Machine-learning estimates, not calculations

corundum (Al2O3), Na incorporated on the Al sublattice complexed with a missing Al atom; ML-estimated hybrid DFT (HSE06); binding energy (positive if they attract) (Fermi level at the valence band's top): 0.76 eV
m-HfO2, As incorporated on the Hf sublattice complexed with Sc incorporated on the Hf sublattice; ML-hybrid DFT (HSE06) (remark: shallow levels aren't counted); transition level above valence band (+1/0): 0.5 eV